README: all listed values are machine-learned estimates of what the stated method would give and should not be cited as calculations or measurements. Some random noise has been added.

Note on the carbon interstitial held at a vacant site bordered by one In in substitutional positions in diamond-cubic Ge (remark: all defects neutral): interstitial trapping energy with surrogate HSE06 is 4.6 eV.
In the surrogate HSE06 description of P on O's site next to Sb on O's site in HfSiO4 (I41/amd), the binding energy Eb for neutral pair from neutral constituents (> 0 is attractive) is about 0.9 eV.
For an interface between BaSi6 and Si (001) containing antimony on a host lattice site (remark: an idealized interface), the interfacial dopant segregation energy at the surrogate r2SCAN level of theory is -1.74 eV.
Based on surrogate r2SCAN+rVV10, the work of separation for an overlayer of Pd (111) on PtCoO2 (11-20) (delafossite type) with 3/4 ML of boron at the buried interface (remark: this method has passed no lab check, and failed one on pairs that react) is estimated at 3.1 J/m2.
Evaluating the E_bind (neutral defects, positive = bound) for Mg on In's site next to interstitial Ni in bixbyite In2O3 (Ia-3) with surrogate HSE06 gives 3.1 eV.
Entry for beryllium at a site normally held by Ge sitting between the PtSi (MnP type) film and the Ge (110) surface (remark: an idealized interface): surrogate r2SCAN minimum segregation energy (interface minus semiconductor interior, at the most favourable site) = -1.4 eV.
The segregation energy (energy change on moving the dopant from inside the semiconductor to its most stable interface site) that surrogate r2SCAN assigns to an interstitial carbon atom placed at the Ti (hcp)-on-Ge (110) interface (remark: an idealized interface) is about -5.16 eV.
The table lists the surrogate HSE06 E$_{bind}$ (neutral defects, positive = bound) for a complex of a palladium-for-silicon substitution and an interstitial boron atom ($\mathrm{Pd_{Si}}$–$\mathrm{B_{i}}$) in alpha-quartz SiO$_2$ (P3$_2$21, no. 154) as 9.65 eV.
Density functional theory with surrogate r2SCAN+rVV10 puts the relaxed work of separation (impurity left on the energetically preferred surface) for an overlayer of Cd (0001) on B-terminated Mo2B (001) (CuAl2 type) with sulfur at 0.93 monolayer coverage at the buried interface (remark: this method has passed no lab check, and failed one on pairs that react) at 1.0 J/m2.
The predicted interface segregation energy for interstitial sulfur at the plane of contact between Nb3Ge (A15) and SiGe (110) (remark: an idealized interface), using surrogate r2SCAN, is -3.1 eV.
